Estimates, from a fitted model

For each compound: ML-estimated static dielectric constant; ML-estimated volume per atom [Å³]; ML-estimated band gap [eV]
Ba2PrPO6 is 19.3, 14.98, 5.28
Sr₂CoGe₂Se₇ is 10.9, 26.6, 1.72
Pb₀.₈₉Sn₀.₁₁Se is 292, 28.6, 0.10
Cs₂Hg₆GeSe₂S₇ is 13.5, 28.0, 1.94
VTiAlO₆ (No. 136) is 31.2, 10.22, 2.52
Pnma YbInSe3 is 17.4, 26.2, 1.26
Sr2GdNbO6 is 31.6, 14.25, 3.98
Ca₂CuTe₀.₄₉Mo₀.₅₁O₆ (No. 87) is 17.7, 11.90, 2.26
Cr₁.₀₇Ga₀.₉₃O₃ is 15.1, 9.78, 3.15
Ga2H6Ge5O11 is 7.8, 13.12, 4.23
Rh₀.₀₁Ir₀.₉₉Se₂ (No. 164) is 18.1, 19.57, 0.86
Hf₃Zr₀.₀₈Sn₀.₉₂O₈ is 19.2, 11.68, 5.24
InCl3O12 is 6.7, 14.09, 6.42
TbTiNbO6 is 28.3, 12.17, 3.50
C₃Na is 5.5, 14.27, 3.57
Ni₂Nb₀.₉₈Bi₀.₀₂InLa₀.₀₃₆O₆.₀₅ is 16.8, 10.97, 2.61
PbZr0.45Ti0.55O3 is 336, 13.48, 3.58
Sm₂CrFeO₆ is 23.4, 11.50, 1.91
CeTaPdO₆ is 23.8, 12.57, 1.86
Na₃VO₄ (No. 31) is 6.6, 13.87, 3.75
Li₂FeC₄O₄ is 5.3, 13.04, 3.17
Ba₂SnAs₂O₈ is 12.2, 15.92, 3.87
Ca4GdHo3O10 is 18.7, 14.34, 5.55
Ba₄CoNbO₈ is 20.4, 15.83, 1.96
FeCa₂NbO₆ is 36.3, 11.67, 2.05
Tb₂HfMgO₆ is 19.0, 12.28, 5.63
Sr₈Re₂W₃O₂₄ is 20.8, 13.28, 2.74
BaCePbO5 is 21.2, 16.02, 2.70
K2CaSiO4 is 8.8, 15.53, 5.47
Sr₀.₆Pb₀.₄F₂ is 12.8, 16.45, 6.36
V₂Pd₃O₇ is 13.1, 11.53, 1.09
Sr₂.₈₅Ca₀.₁₅SbN₀.₉₂O₀.₀₆ is 25.4, 27.6, 1.20